ZnGa2SiAs4 (I-42m), (110) surface by ML-r2SCAN+rVV10 → VBM depth below vacuum 5.3 eV